# ML estimates for materials that may not exist (not calculations)

Zn13Ga2O16 in R-3m, T/K = 300 | ML-DFT (r2SCAN) | heat-capacity-weighted mean anharmonic linewidth relative to frequency (%) 4.32
LaInSn2 in I-42d | ML-DFT (r2SCAN) | predicted band-gap energy (incl. SOC) 0.00 eV
Hf3ScSi5NiGe in Pm | ML-DFT (r2SCAN) | elastic tensor component C13 77 GPa
C10H8CuAs10 in P21/c | ML-r2SCAN+rVV10 shifted to the HSE06 gap | direct-transition absorption onset at α = 10 × 10⁴ cm⁻¹ 2.20 eV
Cr2ZrIr9 in P4/mmm | ML-DFT (r2SCAN) | magnetization 0.156 T
La4Hf2Al9CuNi in P4/mmm | ML-DFT (r2SCAN) | E_form (SOC) -0.42 eV atom⁻¹
VW2Ti8 in C2/m | ML-DFT (r2SCAN) | N(E_F) including spin-orbit coupling 1.08 per eV per atom
SrSn2S3 in Pmc21 | ML-r2SCAN+rVV10 | energy spacing of the two uppermost valence bands 0.087 eV
Ba2W2Ge2C in C2/m | ML-DFT (r2SCAN) | v_t 2.18 km s⁻¹
MgSiAs2 in I-42d, T/K = 300 | ML-DFT (r2SCAN) | % of heat-carrying phonon scattering from 4ph processes 9.7
Cu12SiSb3 in P4/mmm | ML-DFT (r2SCAN) | volume-normalized absorption cross section of a small nanosphere in water (400–700 nm) 20.6 μm²/μm³
BaB2GeO6 in C2/c | ML-DFT (r2SCAN) | minimum lattice contribution to the thermal conductivity 1.28 W m⁻¹ K⁻¹
Ba9Cu3Ag21Pd7 in Cmmm | ML-DFT (r2SCAN) | spectral position of the reflectivity minimum 510 nm
Mg3Cu2Sn4 in C2/m | ML-DFT (r2SCAN) | density of states at the Fermi energy 0.332 per eV per atom
YCu2Nb5 in Immm | ML-DFT (r2SCAN) | absorptive part of the interband relative permittivity at 1.25 eV 38.3
SrNb4O6 in P4/mmm | ML-DFT (r2SCAN) | lowest bare plasma energy over all polarisations 2.90 eV